## monoclinic PtGaTe4 in P2/m
ML-r2SCAN+rVV10 results
elastic stiffness C33: 65 GPa

## hexagonal Mg4Cu2Pt2Rh in P6_3/mmc
ML-DFT (r2SCAN) results
largest principal value of ωp: 5.31 eV

## tetragonal AgAl5Se8 in P-42m
ML-r2SCAN+rVV10 and r2SCAN results
maximum thickness-shear electromechanical coupling coefficient k²: 0.9 %

## orthorhombic Ni3ZnO4 in Pmmm, (201) facet
ML-DFT (r2SCAN) results
estimated surface gap: 2.11 eV

## hexagonal RbBa12PPt8S3 in P-6
ML-r2SCAN+rVV10 results
mean acoustic wave velocity: 1.80 km s⁻¹

## monoclinic HfPt2O6 in C2/c, neutral O vacancy
ML-DFT (r2SCAN) results
ΔM_tot per vacancy: 0.000 μB

## CsNdSiS4 in P212121, (001) surface
ML-r2SCAN+rVV10 results
remark: 4f levels left out
estimated surface gap: 3.11 eV

## triclinic ordered Zr0.875Ti0.125O2 in P1, Ti vacancy
ML-hybrid DFT (HSE06) results
remark: further charges may be stable
charge-state transition level (0/−) under the CBM: 3.22 eV

## monoclinic SiS2 in P2_1/c, Cl-on-S substitution
ML-r2SCAN with HSE06 band edges results
remark: further charges may be stable
donor ionization energy (+/0): 1.44 eV

## RbBePO4 in P21
ML-hybrid DFT (HSE06) results
electronic contribution to the polarizability: 7.0 Å³ per formula unit

## triclinic Ca2Sn5Se9O3 in P-1
ML-r2SCAN+rVV10 and r2SCAN results
h⁺ polaron eff. mass: 1.56 m_e

## orthorhombic Er(SO3)Cl in Pnma, (010) facet
ML-DFT (r2SCAN) results
occupied surface-state energy relative to the VBM: 0.213 eV

## film of P3_121 BeF2(10-10) on Fm-3m HfO2(110)
ML-r2SCAN+rVV10 results
minimum interfacial distance: 1.55 angstrom

## Mg2Al2In in C2/m
ML-DFT (r2SCAN) results
reflectance (λ = 650 nm): 80.9 %

## Sr2RhNiGa4 in Amm2
ML-DFT (r2SCAN) results
resistivity × MFP along the best axis: 13.1 ×10⁻¹⁶ Ω m²

## monoclinic YbAuMg in Pm
ML-DFT (r2SCAN) results
elastic stiffness C13: 48 GPa